Estimated by a model fitted to DFT

compound  method  remark  work of separation [J/m²]
AlB2-type ThNi₂(0001)/t-HfO₂(100) interface  surrogate r²SCAN+rVV10  this method failed a lab check: work of separation  1.9
B1 ThSe(100)/cubic MgAg(110) interface  surrogate r²SCAN+rVV10  -  1.1
Mn5Si3-type Y₅Si₃(10-10)/orthorhombic CrB(111) interface  surrogate r²SCAN+rVV10  -  3.4
Fm-3m Co2MnSi(110) on R-3m AgInO2(01-12)  surrogate r²SCAN+rVV10  this method failed a lab check: work of separation  1.7
Pm-3m YZn(111) on Fm-3m PtIn2(111)  surrogate r²SCAN+rVV10  -  2.3
Imm2 Cu2GeTe3(101) on P-3m1 Sb2Te(0001)  surrogate r²SCAN+rVV10  -  0.6
tetragonal Co₂B(211)/orthorhombic TlF(100) interface  surrogate r²SCAN+rVV10  this method failed a lab check: work of separation  0.9
P-62m TaN(10-10) on R-3m Sr2NBr(0001)  surrogate r²SCAN+rVV10  this method failed a lab check: work of separation  0.6
full-Heusler Co₂FeSi(110)/rutile-type RuO₂(100) interface  surrogate r²SCAN+rVV10  -  3.4
tetragonal TaMoN(001)/trigonal MgCl₂(0001) interface  surrogate r²SCAN+rVV10  this method failed a lab check: work of separation  0.4
orthorhombic PdSi(101)/orthorhombic Sr₂Ge(001) interface  surrogate r²SCAN+rVV10  this method failed a lab check: work of separation  1.7
tetragonal Y₂BiO₂(001)/tetragonal Cu₂S(100) interface  surrogate r²SCAN+rVV10  this method failed a lab check: work of separation  2.7
hexagonal CdS(10-10)/hexagonal AlN(10-10) interface  surrogate r²SCAN+rVV10  -  1
CsCl-type HoMg(100)/cubic TaN(100) interface  surrogate r²SCAN+rVV10  -  2.5
tetragonal Hf₅Te₄(110)/cubic ScPdSb(110) interface  surrogate r²SCAN+rVV10  this method failed a lab check: work of separation  1.3
L12 ScRh₃(110)/cubic PtAl(110) interface  surrogate r²SCAN+rVV10  -  3.8
face-centered cubic Al(100)/orthorhombic Si₂N₂O(100) interface  surrogate r²SCAN+rVV10  this method failed a lab check: work of separation  2.5
orthorhombic KO(110)/rhombohedral RbErS₂(10-11) interface  surrogate r²SCAN+rVV10  -  0.6
fcc Cu(100)/tetragonal BaS₃(100) interface  surrogate r²SCAN+rVV10  this method failed a lab check: work of separation  1.7
tetragonal Co₂B(110)/orthorhombic CoGe₂(111) interface  surrogate r²SCAN+rVV10  -  3.9
F-43m CdTe(110) on P42/m PdS(101)  surrogate r²SCAN+rVV10  -  1.1
orthorhombic RuGa₂(010)/rhombohedral ZnPdF₆(0001) interface  surrogate r²SCAN+rVV10  -  3.5
tetragonal TaO₂(100)/tetragonal Sr₄As₂O(001) interface  surrogate r²SCAN+rVV10  this method failed a lab check: work of separation  1.1
orthorhombic CaTi₂O₄(010)/orthorhombic ZnSiN₂(100) interface  surrogate r²SCAN+rVV10  this method failed a lab check: work of separation  2.4